Estimated by a model fitted to DFT

| Crystal | Functional | Remark | Result |
|---|---|---|---|
| Fd-3m Bi2Ir2O7(110) on Fm-3m Cu(100) | ML-r2SCAN+rVV10 | - | ideal work of separation (W_sep) 1.86 J/m^2 |
| R-3m Y2C(0001) on P63mc GaN(10-10) | ML-r2SCAN+rVV10 | this method failed a lab check: work of separation | ideal work of separation (W_sep) 2.67 J/m^2 |
| LaPd₃(111) on top of CoPt(101) | ML-r2SCAN+rVV10 | - | ideal work of separation (W_sep) 3.03 J/m^2 |
| YGe(010) on top of Mg₂Sn(111) | ML-r2SCAN+rVV10 | this method failed a lab check: work of separation | ideal work of separation (W_sep) 1.36 J/m^2 |
| F-43m AlAs(100) on I-4 ZnGa2Se4(100) | ML-r2SCAN+rVV10 | - | ideal work of separation (W_sep) 1.42 J/m^2 |
| Fe(110) on Nb2C(0001) (anti-CdI2 structure) | ML-r2SCAN+rVV10 | this method has passed no lab check, and failed one on pairs that react | separation work 5.06 J/m^2 |
| TiAl(101) on SiO2(100) (rutile structure) | ML-r2SCAN+rVV10 | this method failed a lab check: a work of adhesion's change between two substrates | separation work 0.83 J/m^2 |
| YAg(110) on top of LaOF(100) | ML-r2SCAN+rVV10 | this method failed a lab check: work of separation | ideal work of separation (W_sep) 1.18 J/m^2 |
| Cu₃Au(110) on top of NaMgF₃(001) | ML-r2SCAN+rVV10 | this method failed a lab check: work of separation | ideal work of separation (W_sep) 0.74 J/m^2 |
| V₃S(100) on top of BaS(100) | ML-r2SCAN+rVV10 | this method failed a lab check: work of separation | ideal work of separation (W_sep) 1.45 J/m^2 |
| Cu₃Au(111)/ReO₃(110) | ML-r2SCAN+rVV10 | this method has passed no lab check, and failed one on pairs that react | separation work 0.84 J/m^2 |
| NbPd₃(001) on top of Ba₂NF(101̄4) | ML-r2SCAN+rVV10 | this method failed a lab check: work of separation | ideal work of separation (W_sep) 2.61 J/m^2 |
| ThSe(100) on top of LaOCl(001) | ML-r2SCAN+rVV10 | this method failed a lab check: work of separation | ideal work of separation (W_sep) 0.93 J/m^2 |
| NbGa₃(112) on top of Zn₂SnO₄(100) [spinel (110)] | ML-r2SCAN+rVV10 | this method failed a lab check: work of separation | ideal work of separation (W_sep) 1.61 J/m^2 |
| TiRe(110) on top of Cu₃Sn(021) | ML-r2SCAN+rVV10 | - | ideal work of separation (W_sep) 3.51 J/m^2 |
| P21/m TaSe3(10-1) on Immm LiC(011) | ML-r2SCAN+rVV10 | this method failed a lab check: work of separation | ideal work of separation (W_sep) 0.29 J/m^2 |
| P-3m1 TiTe2(0001) on Cmcm Nb2B3(010) | ML-r2SCAN+rVV10 | - | ideal work of separation (W_sep) 1.92 J/m^2 |
| CuZn(110)/Sr-terminated SrHfO₃(010) | ML-r2SCAN+rVV10 | this method failed a lab check: a work of adhesion's change between two substrates | separation work 1.05 J/m^2 |
| Hf(0001)/NaF(110) | ML-r2SCAN+rVV10 | this method failed a lab check: a work of adhesion's change between two substrates | separation work 0.93 J/m^2 |
| ZrTe(112̄0) on top of LaCd(100) | ML-r2SCAN+rVV10 | - | ideal work of separation (W_sep) 1.69 J/m^2 |
| InSbS₃(001) on top of Ag₂ZnSnS₄(110) | ML-r2SCAN+rVV10 | - | ideal work of separation (W_sep) 0.27 J/m^2 |
| YCu₅(101̄0) on top of Sb₂TeSe₂(0001) | ML-r2SCAN+rVV10 | this method failed a lab check: work of separation | ideal work of separation (W_sep) 1.7 J/m^2 |
| IrGe₄(101̄0) on top of hexagonal GaN(101̄0) | ML-r2SCAN+rVV10 | this method failed a lab check: work of separation | ideal work of separation (W_sep) 1.76 J/m^2 |
| P63/m Ti3Se4(10-10) on P-3m1 La2O3(0001) | ML-r2SCAN+rVV10 | this method failed a lab check: work of separation | ideal work of separation (W_sep) 1.33 J/m^2 |